Estimated by a model fitted to DFT

According to estimated r²SCAN+rVV10, a Mg(10-10)/ZrTe(11-20) stack has an ideal work of separation of 1.17 J/m².
According to estimated r²SCAN+rVV10, a LaSn3(100)/FeNi3(100) stack has an ideal work of separation of 3.42 J/m².
According to estimated r²SCAN+rVV10, Au(001) on TiSi(001) (FeB structure) (remark: this method has passed no lab check, and failed one on pairs that react) has an ideal work of separation of 2.73 J/m².
According to estimated r²SCAN+rVV10, a TiO2(101) [P42/mnm]/AgAlSe2(101) stack has an ideal work of separation of 0.81 J/m².
According to estimated r²SCAN+rVV10, P6/mmm MgB2(10-11) on Pm-3m LaPd3(110) has an ideal work of separation of 3.04 J/m².
According to estimated r²SCAN+rVV10, a FeRh(100)/Ni3Ge(110) stack has an ideal work of separation of 4.46 J/m².
At the estimated r²SCAN+rVV10 level, a Hf5Al3N(0001)/MnIr(110) stack shows an ideal work of separation of 4.48 J/m².
According to estimated r²SCAN+rVV10, a Fe(100)/Ru(0001) stack has an ideal work of separation of 4.78 J/m².
At the estimated r²SCAN+rVV10 level, Cmcm SrSn(001) on P63/mmc Ti3AlC2(0001) shows an ideal work of separation of 2.04 J/m².
According to estimated r²SCAN+rVV10, an IrO2(110)/PdCu3(100) stack has an ideal work of separation of 2.54 J/m².
At the estimated r²SCAN+rVV10 level, CoAl(110) on TiAl-ended Ti3AlN(001) (antiperovskite structure) (remark: this method has passed no lab check, and failed one on pairs that react) shows an ideal work of separation of 3.47 J/m².
According to estimated r²SCAN+rVV10, Ag(001) on AlN(11−20) (wurtzite structure) (remark: this method failed its lab check) has an ideal work of separation of 1.19 J/m².
According to estimated r²SCAN+rVV10, a TaB(001)/BaS(100) stack (remark: this method failed a lab check: work of separation) has an ideal work of separation of 1.67 J/m².
At the estimated r²SCAN+rVV10 level, a Ba2ZnN2(101)/LuVO4(100) stack shows an ideal work of separation of 0.59 J/m².
According to estimated r²SCAN+rVV10, a Zr(0001)/Ti3AlC(110) stack has an ideal work of separation of 4.18 J/m².
According to estimated r²SCAN+rVV10, a Ti2N(111)/BAsO4(100) stack (remark: this method failed a lab check: work of separation) has an ideal work of separation of 4.43 J/m².